Estimates, from a fitted model

# ML-estimated elastic constant C12 [GPa]; ML-estimated bulk modulus [GPa]; ML-estimated highest phonon frequency ω_max [cm^-1]
Ta3In (Pm-3n): 116, 189, 210
Al0.98Ga1.02O3: 165, 224, 760
Ba2Cr2AgF11: 40.2, 52, 610
OTaV: 157, 247, 530
CI3: 5.4, 9.0, 820
VSe12: 9.3, 16.0, 340
Y4Ge3: 29.8, 76, 230
FeN0.99O0.01: 146, 192, 580
Li3Ca3CdI11: 12.3, 17.7, 260
Fe0.92Ni0.08Si (P213): 112, 184, 450
Si3Ir5 (I4/mcm): 198, 275, 450
Hf0.89Sc0.11O1.909: 147, 195, 770
Hf0.1Ti0.9: 84, 103, 240
HfTi2Se6: 27.4, 39.3, 280
KCaF3: 22.8, 50, 380
LiCaF3: 39.9, 75, 430
MnGaPd2 (Fm-3m): 130, 137, 200
CeO6: 21.7, 27.3, 1200
CrCu3: 108, 121, 260
FeAs0.9Cr0.1O4: 53, 78, 970
Zn1.01Co2.22Ni0.75N0.95O0.07: 136, 193, 600
Cs3KVCd3F15: 23.3, 31.1, 590
HfO: 146, 226, 470
MnCl: 21.9, 25.6, 260
CsFe2Cu2: 27.8, 37.8, 280
CrCdCl5: 17.6, 24.0, 350
ScGd2SiBO8: 91, 156, 1200
SrLaCaNbO6: 98, 127, 760
NbSeCl9: 6.6, 10.1, 450
Rb2PtBr6: 10.4, 13.9, 240
Na3BeCl5: 12.3, 21.5, 540
MnAlRh2: 154, 190, 320